Estimates from a network trained on simulations for possibly hypothetical materials:

[ML-r2SCAN] bcc Ni, isolated Pd impurity: heat of solution from its element = 0.37 eV
[ML-r2SCAN] a-Si0.91La0.09O0.67N0.86 (remark: a learned potential made the glass): static dielectric constant = 8.5
[ML-r2SCAN] crystalline VWN2 gate on ZrO2, with 2 interfacial O atoms per nm² (remark: a learned potential made the glass): unrelaxed work of separation = 3.22 J/m²
[ML-r2SCAN] Ca4HfN4 in P-1: mean lattice thermal conductivity with one isotope of each element at 300 K by the Boltzmann equation in r2SCAN = 5.9 W/(m K)
[ML-r²SCAN+rVV10 with HSE06 band edges] CdTe(110) on BaPdS2(110): valence offset (film less substrate) = 0.14 eV
[ML-r2SCAN] PdRuMoO6 in P-1: estimated band gap = 0.04 eV
[ML-r2SCAN] Hf2Nb6Zn3CoC4 in Cmcm: energy of formation = -0.54 eV/atom
[ML-r2SCAN] SrLa3In4 in P4/mmm: bulk modulus = 44.5 GPa
[ML-DD-r²SCANH with spin-orbit coupling] AcInTeSe in I-4m2: estimated band gap = 0.82 eV
[ML-r²SCAN+U] NaLi3Fe2Mo2O8 in P3m1: estimated band gap = 1.61 eV
[ML-r2SCAN] Ag2BiCuSc4O12 in Immm, neutral vacant O site (Va_O), O-rich: defect formation energy = 1.13 eV
[ML-r²SCAN+rVV10] amorphous Si83C17 at 2.241 g/cm³ (remark: a learned potential made the glass): formation energy = 0.32 eV/atom
[ML-r²SCAN+rVV10] LiCaV3MoO12 in C2/m: mean electron mass = 4.1 m_e
[ML-HSE06] PtSi3S8 in R-3m: electronic permittivity = 6.86
[ML-r2SCAN] TiGaP6W in P6/mmm: shear modulus = 75 GPa
[ML-HSE06] Ac2O3 in Pbcn: estimated band gap = 4.55 eV